Crystal	Space group	Method	Result
Cmc21 MoP2(010) on P4/mcc NbTe4(110)	-	ML-r2SCAN+rVV10	contact potential 1.1 eV
Ca-Bi-Ir compound Ca3BiIr2	#65	ML-DFT-r2SCAN	reflectance (633 nm) 66 %
CuSO3	#2	ML-DFT-HSE06	refractive index 1.8
La-Al-Ni-Au compound La15Al2NiAu6	#115	ML-DFT-r2SCAN	volume 31 Å³/atom